At the ML-DFT (r2SCAN) level, monoclinic Zr3Ni3Ga8 intermetallic [C2/m] shows a reflectivity for light of wavelength 633 nm of 53.4 %.
According to ML-DFT (r2SCAN), orthorhombic ScZn2Sn2 intermetallic [Cmcm] has a reflectivity for light of wavelength 633 nm of 64.5 %.
At the ML-DFT (r2SCAN) level, orthorhombic Ba2Mn3Ga5 intermetallic [Ibam] shows a reflectivity for light of wavelength 633 nm of 52.6 %.
At the ML-DFT (r2SCAN) level, Cr6C2N [P-31m] shows a reflectivity for light of wavelength 633 nm of 57.3 %.